Surrogate-model predictions

Calculations on Ge₄As₂Te₇(0001) covered by Zr(101̄0) with ML-r2SCAN+rVV10 (remark: this method failed a lab check: work of separation) yield a work of separation W_sep of 2.72 J m⁻².

Calculations on Cu₂CdSiTe₄(110) covered by Ca₃SnO(110) with ML-r2SCAN+rVV10 yield a work of separation W_sep of 1.31 J m⁻².

With ML-r2SCAN+rVV10, we obtain for GeAsSe(001) covered by Cu₂ZnGeS₄(001) a work of separation W_sep of 0.5 J m⁻².

Calculations on Al(100) covered by Cr₃C₂(100) with ML-r2SCAN+rVV10 yield a work of separation W_sep of 3.95 J m⁻².

With ML-r2SCAN+rVV10, we obtain for Pm-3m LaMg(100) on Pnma Ni2Si(100) a work of separation W_sep of 3.33 J m⁻².

With ML-r2SCAN+rVV10, we obtain for PbTe(110) covered by BaHI(001) a work of separation W_sep of 0.23 J m⁻².

With ML-r2SCAN+rVV10, we obtain for P21/m MoTe2(001) on I4/mcm CuAl2(110) a work of separation W_sep of 0.69 J m⁻².

Calculations on P-6m2 ZrTe(10-11) on Fd-3m PrMg2(111) with ML-r2SCAN+rVV10 yield a work of separation W_sep of 1.92 J m⁻².

Calculations on TaO₂(101) covered by ScAl₃(111) with ML-r2SCAN+rVV10 yield a work of separation W_sep of 2.38 J m⁻².

With ML-r2SCAN+rVV10, we obtain for CsS(010) covered by Tl(0001) (remark: this method failed a lab check: work of separation) a work of separation W_sep of 0.36 J m⁻².

Calculations on InGaN₂(010) [wurtzite (10-10)] covered by MgAs₄(101) with ML-r2SCAN+rVV10 yield a work of separation W_sep of 1.52 J m⁻².

With ML-r2SCAN+rVV10, we obtain for Pnma TiSi(001) on P63/mmc Lu(10-11) a work of separation W_sep of 3.19 J m⁻².